Predictions of a model fitted to DFT for possibly hypothetical materials (not first-principles results):

Crystal, Functional, Grain boundary segregation free energy [eV]
tungsten containing dissolved manganese at 500 kelvin, ML-DFT-r2SCAN, -0.67
As dissolved in Co (hcp) at 600 K, ML-DFT-r2SCAN, -0.50
aluminum containing dissolved rhodium at 750 kelvin, ML-DFT-r2SCAN, -0.51
tungsten containing dissolved thallium at 600 kelvin, ML-DFT-r2SCAN, -1.89
Mo dissolved in Co (hcp) at 600 K, ML-DFT-r2SCAN, -0.25
iridium containing dissolved strontium at 800 kelvin, ML-DFT-r2SCAN, -2.26
platinum containing dissolved lithium at 400 kelvin, ML-DFT-r2SCAN, -0.02